# Approximate values from a learned model for materials that may not exist (not first-principles results)

With ML-r2SCAN+rVV10, we obtain for the Mo (100) (Im-3m)/La (0001) (P63/mmc) interface (remark: this method failed a lab check) a work of separation of 3.22 J/m². Calculations on the (11-2) surface of triclinic MnGe(P2O7)2 in P1 with ML-r2SCAN yield an ionization energy of 8.43 eV. Calculations on the (001) surface of tetragonal scandium orthovanadate in I41/a (from the bulk band edges) with ML-HSE06 yield an ionization energy of 8.79 eV. Calculations on the (11-1) surface of monoclinic InMn5Cl11 in C2/m (from the bulk band edges) with ML-HSE06 yield an ionization energy of 6.96 eV. Calculations on the (110) surface of tetragonal Y4Mn2Pd5Rh13 in P4/mmm with ML-r2SCAN yield a work function of 4.10 eV. With an ML model of the study of adsorption in HSE06+D4 (starting from r2SCAN's structures), we obtain for the (100) surface of Li2SrSn4 in I4/mmm an adsorption energy of H by HSE06+D4 of -0.03 eV. Calculations on Al2O3 with a Pt3Tc metal gate with ML-r2SCAN (remark: a learned potential made the glass) yield a unrelaxed work of separation of 1.51 J/m². With ML-r2SCAN+rVV10 with HSE06 band edges, we obtain for Pd (111) bonded to BaO-ended BaSnO3 (001) an electron barrier of 0.45 eV. With ML-r2SCAN, we obtain for tetragonal Ta4VRu5 in P4/mmm a bulk modulus of 261 GPa. Calculations on the Li(i) defect in rhombohedral Rb4La3SbS8 in R-3m with an ML model of the study of a defect (r2SCAN, against HSE06's band edges) (remark: further charges may be stable) yield a defect's formation energy in mid-gap, under the growth that favours it of 0.50 eV. Calculations on melt-quenched amorphous Si0.51Mg0.44Ti0.05O0.78N0.52 with ML-r2SCAN (remark: a learned potential made the glass) yield a formation energy of -2.16 eV/atom. With ML-r2SCAN, we obtain for HfRh3Ir2 in P6/mmm a phonon-limited resistivity at 300 K of 28.5 μΩ cm. Calculations on amorphous Hf81Ta12Sr7 oxide with ML-r2SCAN+rVV10 (remark: a learned potential made the glass) yield a formation energy of -3.64 eV/atom. Calculations on PtCoO2 deposited on BeTe (110) with ML-r2SCAN yield an interface energy of -2.69 J/m². With ML-r2SCAN+rVV10, we obtain for monoclinic CsTi3HfSb4 in Cm a bulk modulus of 41.5 GPa. Calculations on amorphous Zn56Si44 oxynitride with 44% N with ML-r2SCAN+rVV10 (remark: a learned potential made the glass) yield a density of 4.05 g/cm³.